Machine-learning estimates, not calculations

1. Pmc21 AlInN2(100) [wurtzite (11-20)] on Pm-3m KMgF3(100): surrogate r2SCAN+rVV10 work of separation 1.4 J/m²
2. Pnma CaZrO3(001) on P4mm BaTiO3(100): surrogate r2SCAN+rVV10 work of separation 1.6 J/m²
3. Bi2Ru2O7(100)/VIr3(100) interface: surrogate r2SCAN+rVV10 work of separation 2.8 J/m²
4. R-3m Bi4Se3(0001) on P63mc CdSe(0001)B: surrogate r2SCAN+rVV10 (remark: this method failed a lab check: work of separation) work of separation 0.5 J/m²
5. CrSb(0001)/W2C(101) interface: surrogate r2SCAN+rVV10 work of separation 3.8 J/m²
6. Cu(111)/Ni(110) interface: surrogate r2SCAN+rVV10 work of separation 3.6 J/m²
7. WB2(0001)/AgGaSe2(103) interface: surrogate r2SCAN+rVV10 (remark: this method failed a lab check: work of separation) work of separation 2.7 J/m²
8. Y3Ge5(001)/TiGa3(001) interface: surrogate r2SCAN+rVV10 work of separation 2.2 J/m²
9. hexagonal NbN(10-10)/Co2AlSi2(01-11) interface: surrogate r2SCAN+rVV10 work of separation 2.2 J/m²
10. I41/amd YSi2(103) on P4/mmm CoPt(001): surrogate r2SCAN+rVV10 work of separation 4.9 J/m²
11. cubic La(100)/K2MgH4(001) interface: surrogate r2SCAN+rVV10 (remark: this method failed a lab check: work of separation) work of separation 0.5 J/m²
12. I41/amd Sn(110) on Pnnm FeP2(010): surrogate r2SCAN+rVV10 (remark: this method failed a lab check: work of separation) work of separation 1.5 J/m²
13. film of TiAl(101) on Ta2O5(111): surrogate r2SCAN+rVV10 (remark: this method failed a lab check: a work of adhesion's change between two substrates) work of separation 1.8 J/m²
14. R-3m KPrS2(0001) on I-42d AgGaTe2(101): surrogate r2SCAN+rVV10 work of separation 0.3 J/m²
15. FePt(100)/WSi2(110) interface: surrogate r2SCAN+rVV10 work of separation 4.3 J/m²
16. TiSi2(001) [Cmcm]/CaH2(100) interface: surrogate r2SCAN+rVV10 (remark: this method failed a lab check: work of separation) work of separation 1.5 J/m²
17. TiTe2(0001)/TiAl(001) interface: surrogate r2SCAN+rVV10 work of separation 2.3 J/m²
18. MgPd(111)/Ir2Si(100) interface: surrogate r2SCAN+rVV10 work of separation 3.3 J/m²
19. Ti3SiC2(0001)/Ti2GaN(0001) interface: surrogate r2SCAN+rVV10 work of separation 6 J/m²
20. YPt3(110)/Au(110) interface: surrogate r2SCAN+rVV10 work of separation 3.6 J/m²
21. MoP2(021)/PtIn2(111) interface: surrogate r2SCAN+rVV10 work of separation 1.7 J/m²
22. NbAu2(10-10)/Pd2Si(10-10) interface: surrogate r2SCAN+rVV10 work of separation 4.1 J/m²
23. YB12(110)/TiW(110) [bcc (110)] interface: surrogate r2SCAN+rVV10 work of separation 5.5 J/m²
24. Ti3AlN(111)/Ba5Ta4O15(0001) interface: surrogate r2SCAN+rVV10 (remark: this method failed a lab check: work of separation) work of separation 1.6 J/m²
25. La2Hf2O7(110)/TiNiSn(110) interface: surrogate r2SCAN+rVV10 work of separation 1.2 J/m²
26. Be(0001)/IrGe4(0001) interface: surrogate r2SCAN+rVV10 work of separation 2.7 J/m²
27. CaNb2O4(100)/CoAl2O4(100) interface: surrogate r2SCAN+rVV10 work of separation 1.8 J/m²
28. film of Ru(0001) on B-terminated ReB2(0001): surrogate r2SCAN+rVV10 (remark: this method has passed no lab check, and failed one on pairs that react) work of separation 4 J/m²
29. Fm-3m HfB12(100) on C2/m Y2Si2O7(110): surrogate r2SCAN+rVV10 (remark: this method failed a lab check: work of separation) work of separation 1.4 J/m²
30. Sc5Si3(10-10)/RbYS2(10-14) interface: surrogate r2SCAN+rVV10 (remark: this method failed a lab check: work of separation) work of separation 1 J/m²
31. NiS(11-20)/Sc5Ge3(10-10) interface: surrogate r2SCAN+rVV10 work of separation 3.1 J/m²
32. Tl(0001) on NaCl(001) (rock salt structure): surrogate r2SCAN+rVV10 (remark: this method failed a lab check: a work of adhesion's change between two substrates) work of separation 0.3 J/m²